Approximate values from a learned model for known or invented materials (not calculations).

intermetallic LiMn$_{2}$Ni$_{2}$ [No. 139] by ML-r2SCAN meta-GGA → resistivity ρ at 300 K 18.6 micro-ohm cm
NbN$_{3}$C$_{4}$ [No. 221] by ML-PBEsol with spin–orbit coupling → resistivity ρ at 300 K 26.7 micro-ohm cm
YTh3Sc8AuN10 [P4/mmm] by ML-r2SCAN meta-GGA → resistivity ρ at 300 K 29.1 micro-ohm cm
Tb2MgNi6Nb8Si [Cmmm] by ML-r2SCAN meta-GGA → resistivity ρ at 300 K 84 micro-ohm cm